# Learned estimates of DFT results for real and hypothetical materials

* zircon-type terbium vanadate, (112) face: ML-DFT (r2SCAN) occupied surface-state energy relative to the VBM 0.385 eV